Machine-learning estimates for materials that may not exist (not simulated directly):

We ran ML-DFT-r2SCAN on the (101) surface of CaCr2O4 (I41/a) (from the bulk band edges) and found that its IP is 3.5 eV. When the In0.125Al0.875N/Mg0.0625Zn0.9375O heterojunction on a (0001) Cd0.25Zn0.75O substrate is calculated with ML-HSE06 + spin-orbit coupling (remark: this method failed a lab check), the conduction band offset (Mg0.0625Zn0.9375O relative to In0.125Al0.875N) is -0.9 eV.